Estimates for ideal, clean interfaces

{"formula": "orthorhombic CuSe2(010) deposited on rhombohedral SrSn2As2(0001)", "xc": "ML-estimated r2SCAN+rVV10", "work of separation (WoS) [J/m²]": 0.4}
{"formula": "rhombohedral Ni3Se2(10-11) deposited on hexagonal Tm(0001)", "xc": "ML-estimated r2SCAN+rVV10", "work of separation (WoS) [J/m²]": 3.18}
{"formula": "cubic CoSi2(111) deposited on tetragonal Ta2Si(112)", "xc": "ML-estimated r2SCAN+rVV10", "work of separation (WoS) [J/m²]": 3.79}
{"formula": "hexagonal Tb(0001) deposited on hexagonal ZrNi3(0001)", "xc": "ML-estimated r2SCAN+rVV10", "work of separation (WoS) [J/m²]": 3.49}